Estimated by a model fitted to DFT

With ML-HSE, we obtain for a complex of Mn at an interstitial site and Cr at an interstitial site in monoclinic HfO2 (space group P21/c, No. 14) (remark: shallow levels aren't counted) an ε(6+/5+) − Ev of 1.38 eV.